Output of a DFT surrogate for possibly hypothetical materials (not first-principles results).

Crystal & Symmetry & Case & Theory & Remark & Ionization potential [eV] \\
\hline
Na$_{4}$MnP$_{2}$S$_{8}$ ($\bar{1}$ 1 1) surface & P$\bar{1}$ & from the bulk band edges & ML-r²SCAN+rVV10 & - & 5.07 \\
MnCrF5 & P3221 & (11-20) surface, from the bulk band edges & ML-HSE & - & 8.09 \\
NaIn$_{3}$S$_{5}$ (1 0 0) surface & C2/m & from the bulk band edges & ML-HSE & - & 6.67 \\
CaAlNbO5 & C2/c & (11-1) surface, from the bulk band edges & ML-r²SCAN & - & 6.91 \\
Pb$_{2}$(HF$_{2}$)(PF$_{6}$)F$_{2}$ (1 0 1) surface & P$\bar{1}$ & from the bulk band edges & ML-r²SCAN+rVV10 & - & 8.27 \\
LaBi$_{3}$(BO$_{3}$)$_{4}$ (1 1 $\bar{1}$) surface & C2/c & from the bulk band edges & ML-HSE & - & 6.70 \\
C$_{11}$H$_{15}$N$_{3}$O$_{3}$S (0 0 1) surface & P$\bar{1}$ & from the bulk band edges & ML-r²SCAN+rVV10 & - & 5.40 \\
ordered Zn$_{0.5}$Mg$_{0.5}$S (11$\bar{2}$0) surface & R3m & from the bulk band edges & ML-r²SCAN+rVV10 & - & 6.45 \\
B-type Ho$_{2}$Si$_{2}$O$_{7}$ (0 0 1) surface & - & from the bulk band edges & ML-HSE & 4f levels left out & 7.93 \\
Cu$_{2}$ZnSiTe$_{4}$ (0 0 1) surface & I$\bar{4}$2m & from the bulk band edges & ML-HSE & - & 4.76 \\
In$_{2}$MnMoO$_{6}$ (1 0 $\bar{1}$) surface & P2$_{1}$/c & from the bulk band edges & ML-r²SCAN+U & - & 5.10 \\
C7H11N3O2S & P-1 & (100) surface, from the bulk band edges & ML-r²SCAN & - & 5.48 \\
AlSiAs (0001) surface & P3m1 & from the bulk band edges & ML-HSE & - & 5.40 \\
BaCuInS$_{3}$ (1 1 2) surface & Cmcm & from the bulk band edges & ML-r²SCAN+rVV10 & - & 4.38 \\
Ga$_{4}$SiC$_{4}$ (21$\bar{3}$0) surface & P6$_{3}$mc & from the bulk band edges & ML-HSE & - & 4.79 \\
MnIn2O4 & Fd-3m & (331) surface, from the bulk band edges & ML-r²SCAN+U & - & 5.69 \\
AlAsO4 & P6222 & (10-10) surface, from the bulk band edges & ML-r²SCAN & - & 8.85 \\
RbZnH$_{3}$ (02$\bar{2}$1) surface & R$\bar{3}$m & from the bulk band edges & ML-HSE & - & 5.30 \\
Y4Al4O11 & Pm & (100) surface, from the bulk band edges & ML-HSE & - & 3.65 \\
Ba$_{2}$BiGaO$_{5}$ (2 1 0) surface & Pbcm & from the bulk band edges & ML-HSE & - & 5.82 \\
CsF (1 1 0) surface & Fm$\bar{3}$m & from the bulk band edges & ML-HSE & - & 6.70 \\
Be5Te3Se2 & Pm & (10-1) surface, from the bulk band edges & ML-r²SCAN+rVV10 & - & 5.40 \\
Ra$_{3}$Fe$_{2}$O$_{6}$ (1 0 3) surface & I4/mmm & from the bulk band edges & ML-HSE & - & 4.10 \\
C$_{11}$H$_{17}$NO$_{4}$ (0 1 0) surface & Cc & from the bulk band edges & ML-r²SCAN+rVV10 & - & 5.72 \\
MgO (11$\bar{2}$0) surface & P6$_{3}$mc & from the bulk band edges & ML-HSE & - & 6.68 \\
Zn$_{4}$InAlO$_{7}$ (0001) surface & P6$_{3}$/mmc & from the bulk band edges & ML-r²SCAN & - & 6.08 \\
NaLiV$_{2}$O$_{6}$ (1 1 0) surface & C2/c & from the bulk band edges & ML-r²SCAN & - & 8.41 \\
FeAs$_{2}$S$_{4}$ (1 0 0) surface & Pnma & from the bulk band edges & ML-r²SCAN & - & 4.98 \\
ordered Cd$_{0.25}$Hg$_{0.75}$S (1 0 0) surface & P$\bar{4}$3m & from the bulk band edges & ML-HSE & - & 5.99 \\
SnS$_{2}$ (0001) surface & P6$_{3}$/mmc & from the bulk band edges & ML-HSE & - & 7.27 \\
CaBrCl & Pnma & (001) surface, from the bulk band edges & ML-HSE & - & 8.36 \\
LiErF$_{4}$ (1 0 0) surface & P2/c & from the bulk band edges & ML-r²SCAN+rVV10 & 4f levels left out & 9.07 \\